{"formula": "Mg2ZnTeS2", "sg": "P63mc", "xc": "ML-r²SCAN+rVV10", "shear modulus of elasticity [GPa]": 20.4}
{"formula": "Ti₅NiSb₃", "sg": "P6₃/mcm", "xc": "ML-r²SCAN", "predicted energy band gap [eV]": 0.00}
{"formula": "In0.5Al0.0625Ga0.4375As/In0.5Al0.375Ga0.125As on InP(001)", "xc": "ML-HSE06+SOC", "remark": "this method failed a lab check", "CBO (second layer − the first layer) [eV]": 0.29}
{"formula": "C₇H₆AgI₂NS", "sg": "P31m", "xc": "ML-r²SCAN", "optical dielectric constant": 3.68}
{"formula": "P-4m2 InGaP2(001) [zincblende (100)] on Fddd Ag2SO4(011)", "xc": "ML-r²SCAN+rVV10 with HSE06 band edges", "VBO (film − the substrate) [eV]": 1.66}
{"formula": "K(110) bonded to Sr-ended SrHfO₃(010)", "xc": "ML-r²SCAN+rVV10", "remark": "this method failed a lab check", "interface separation energy [J/m²]": 0.41}
{"formula": "KSbSe2", "sg": "C2/c", "xc": "ML-r²SCAN", "mh [m0]": 0.82}
{"formula": "VZrGe", "sg": "Pnma", "case": "(101) surface", "xc": "ML-r²SCAN", "workfunction [eV]": 3.71}
{"formula": "1L-ZrSe₂ in contact with Ta(110)", "xc": "ML-r²SCAN+rVV10", "ideal work of separation (unrelaxed) [J/m²]": 2.31}
{"formula": "amorphous Al61Si21Hf9P9 oxide", "xc": "ML-r²SCAN", "remark": "a learned potential made the glass", "dielectric constant κ (static)": 7.40}
{"formula": "LaTi₂O₅", "sg": "R-3", "xc": "ML-HSE06", "optical dielectric constant": 5.93}
{"formula": "TlPrTe₂", "sg": "R-3m", "xc": "ML-r²SCAN", "mean κ_lat at 300 K with no phonon–isotope scattering (r2SCAN phonon BTE) [W/(m K)]": 1.10}
{"formula": "Y₂AsP", "sg": "P4/mmm", "xc": "ML-r²SCAN+rVV10", "formation energy [eV/atom]": -1.84}
{"formula": "ZnGaVO₄F₂", "sg": "Pna2₁", "xc": "ML-HSE06", "formation energy [eV/atom]": -2.30}
{"formula": "Ti8Nb3SbO26", "sg": "P-1", "case": "at 300 K", "xc": "ML-r²SCAN", "κL (isotopically pure) [W/(m K)]": 3.3}
{"formula": "Ti₃Zn₇Al₄Se₁₅", "sg": "P1", "xc": "ML-r²SCAN", "high-frequency dielectric constant ε∞ (r2SCAN)": 7.40}
{"formula": "amorphous Ga₁₈In₅Se₄₃Te₃₄", "xc": "ML-r²SCAN+rVV10", "remark": "a learned potential made the glass", "modulus of elasticity [GPa]": 23.5}
{"formula": "Ba₂SiS", "sg": "Cmcm", "xc": "ML-r²SCAN+rVV10", "bulk modulus B [GPa]": 38.7}
{"formula": "Hf(OH)Br", "sg": "C2/m", "xc": "an ML model of an optimally tuned hybrid with spin-orbit coupling", "predicted energy band gap [eV]": 4.98}
{"formula": "Zn₂SnSiP₄", "sg": "I-4", "case": "vanadium replacing Sn, in the growth environment that most promotes this defect", "xc": "ML-r²SCAN with HSE06 band edges", "remark": "further charges may be stable", "midgap formation energy [eV]": 1.27}
{"formula": "ZrNbW₃", "sg": "Cmcm", "case": "(101) surface", "xc": "ML-r²SCAN", "γ_surf [J/m²]": 2.98}
{"formula": "Ra₃In₂P₂O₄", "sg": "I4/mmm", "xc": "ML-r²SCAN", "formation energy [eV/atom]": -1.89}
{"formula": "PbHfO3/PbHfO3 on PbHfO3(001)", "xc": "an ML model of a dielectric-dependent hybrid+SOC", "remark": "this method failed a lab check", "CBO (second layer − the first layer) [eV]": 0.04}
{"formula": "Ag₂InGaO₄", "sg": "P-3m1", "case": "Y replacing Ga", "xc": "ML-r²SCAN with HSE06 band edges", "remark": "further charges may be stable", "charge-state transition level (0/−) referenced to the VBM [eV]": 2.47}